Task: estimate the ML-r2SCAN result for a pair of H_Br and Br_H antisite defects in C9H9BrO (No. 14) (charge: 0).
Answer: site-exchange energy for two neighboring atoms 1.8 eV

Task: estimate the ML-r2SCAN+U result for a pair of Ru_Lu and Lu_Ru antisite defects in pyrochlore Ru2Lu2O7 (charge: 0).
Answer: site-exchange energy for two neighboring atoms 3.1 eV

Task: estimate the ML-r2SCAN result for a pair of B_As and As_B antisite defects in In5YB2As8 (No. 160) (charge: 0).
Answer: site-exchange energy for two neighboring atoms 2.3 eV

Q: What does ML-r2SCAN give for Eu and Ga on each other's sites in Eu2GaSi (Amm2) (charge: 0)?
A: The site-exchange energy for two neighboring atoms is 3.1 eV.

Task: estimate the ML-r2SCAN result for a pair of Hf_S and S_Hf antisite defects in Hf5S8 (No. 166) (charge: 0).
Answer: site-exchange energy for two neighboring atoms 7.4 eV

Task: estimate the ML-r2SCAN result for Al and Zr on each other's sites in ZrAl (P4/mmm) (charge: 0).
Answer: site-exchange energy for two neighboring atoms 1.6 eV

Q: What does ML-r2SCAN give for In and Mn on each other's sites in InMn2Ni9 (P4/mmm) (charge: 0)?
A: The site-exchange energy for two neighboring atoms is 0.1 eV.

Task: estimate the ML-r2SCAN result for Sb and Ca on each other's sites in CaSbF5 (Pbcm) (charge: 0).
Answer: site-exchange energy for two neighboring atoms 1.1 eV

Task: estimate the ML-r2SCAN+rVV10 result for Zn and S on each other's sites in ZnS (F-43m) (charge: 0).
Answer: site-exchange energy for two neighboring atoms 7.8 eV

Task: estimate the ML-r2SCAN result for a pair of Cd_Hg and Hg_Cd antisite defects in HgCd3Se4 (No. 215) (charge: 0).
Answer: site-exchange energy for two neighboring atoms 0.0 eV

Q: What does ML-r2SCAN give for Ag and Be on each other's sites in AgBe2AlSe4 (I-42m) (charge: 0)?
A: The site-exchange energy for two neighboring atoms is 0.3 eV.

Q: What does ML-r2SCAN give for Li and F on each other's sites in Li2F (P-3m1) (charge: 0)?
A: The site-exchange energy for two neighboring atoms is 3.1 eV.

Q: What does ML-r2SCAN give for a pair of N_Hf and Hf_N antisite defects in Hf3N4 (No. 11) (charge: 0)?
A: The site-exchange energy for two neighboring atoms is 11.3 eV.

Task: estimate the ML-r2SCAN result for a pair of Nb_N and N_Nb antisite defects in Nb5N8 (No. 35) (charge: 0).
Answer: site-exchange energy for two neighboring atoms 7.8 eV

Q: What does ML-r2SCAN give for Ge and Sb on each other's sites in NaGeSbO5 (C2/c) (charge: 0)?
A: The site-exchange energy for two neighboring atoms is 1.9 eV.

Q: What does ML-r2SCAN give for a pair of Au_Hf and Hf_Au antisite defects in AuZr3Hf4N3 (No. 191) (charge: 0)?
A: The site-exchange energy for two neighboring atoms is 3.0 eV.